Rough figures, taken from calculations and perturbed at random

approximate HSE06 hybrid DFT gives S on O's site next to interstitial F in monoclinic HfO2 (space group P21/c) (remark: S_O–F_i can rearrange into a lower defect; F_i can rearrange into a lower defect) a pair binding energy (S_{O}[0] + F_{i}[1-] -> (S_{O}-F_{i})[1-], > 0 is attractive) of 0.41 eV.
approximate HSE06 hybrid DFT predicts that oxygen incorporated on the nitrogen sublattice next to indium incorporated on the gallium sublattice in wurtzite GaN has a pair binding energy (Fermi level at the conduction band minimum, > 0 is attractive) of 0.12 eV.
approximate HSE06 hybrid DFT gives Mo on In's site next to interstitial F in bixbyite In2O3 (space group Ia-3) (remark: Mo_In–F_i(+2) is lower with its parts further apart; F_i(+1) can rearrange into a lower defect; F_i can rearrange into a lower defect) a pair binding energy (Fermi level at the host's own trapped hole's level, > 0 is attractive) of 0.54 eV.
approximate HSE06 hybrid DFT predicts that calcium incorporated on the yttrium sublattice next to calcium incorporated on the yttrium sublattice in cubic Y2O3 has a pair binding energy (Ca_{Y}[0] + Ca_{Y}[0] -> (Ca_{Y}-Ca_{Y})[0], > 0 is attractive) of 0.48 eV.
approximate HSE06 hybrid DFT predicts that an oxygen monovacancy next to silicon incorporated on the aluminum sublattice in theta-Al2O3 has a pair binding energy (Si_{Al}[1-] + V_{O}[0] -> (Si_{Al}-V_{O})[1-], > 0 is attractive) of 1.32 eV.
approximate HSE06 hybrid DFT predicts that the hydrogen interstitial next to chlorine incorporated on the selenium sublattice in 2H-WSe2 (space group P63/mmc, #194) has a pair binding energy (Fermi level in the middle of the gap, > 0 is attractive) of 0.01 eV.
approximate HSE06 hybrid DFT predicts that carbon at a substitutional site next to boron at a substitutional site in diamond-cubic Ge has a pair binding energy (B_{Ge}[1-] + C_{Ge}[0] -> (B_{Ge}-C_{Ge})[1-], > 0 is attractive) of -0.46 eV.
approximate HSE06 hybrid DFT predicts that the fluorine interstitial next to aluminum incorporated on the silicon sublattice in 4H-SiC has a pair binding energy (neutral pair from neutral constituents, > 0 is attractive) of 2.97 eV.
approximate HSE06 hybrid DFT gives hafnium incorporated on the aluminum sublattice next to fluorine incorporated on the oxygen sublattice in rhombohedral AlLaO3 (space group R-3c, #167) a pair binding energy (Fermi level at the valence band maximum, > 0 is attractive) of -0.87 eV.
approximate HSE06 hybrid DFT gives C on N's site next to interstitial O in beta-Si3N4 (space group P63/m) a pair binding energy (C_{N}[1-] + O_{i}[0] -> (C_{N}-O_{i})[1-], > 0 is attractive) of 2.85 eV.
approximate HSE06 hybrid DFT predicts that N on O's site next to Sr on Hf's site in HfZrO4 (space group Pc) (an ordered alloy) has a pair binding energy (N_{O}[1+] + Sr_{Hf}[2-] -> (N_{O}-Sr_{Hf})[1-], > 0 is attractive) of 1.25 eV.
approximate HSE06 hybrid DFT predicts that indium at a substitutional site next to aluminum at a substitutional site in diamond cubic Si (space group Fd-3m, #227) has a pair binding energy (Al_{Si}[1-] + In_{Si}[1-] -> (Al_{Si}-In_{Si})[2-], > 0 is attractive) of -0.67 eV.
approximate HSE06 hybrid DFT predicts that C on O's site next to interstitial H in monoclinic ZrO2 (space group P21/c) (remark: C_O–H_i(+5) may not be converged; the host may rearrange around C_O(+4)) has a pair binding energy (C_{O}[4+] + H_{i}[1+] -> (C_{O}-H_{i})[5+], > 0 is attractive) of 0.16 eV.
approximate HSE06 hybrid DFT gives a vacancy of Zr next to interstitial H in ZrSiO4 (space group I41/amd) (remark: v_Zr(-4) may not be converged) a pair binding energy (V_{Zr}[4-] + H_{i}[1+] -> (V_{Zr}-H_{i})[3-], > 0 is attractive) of 3.08 eV.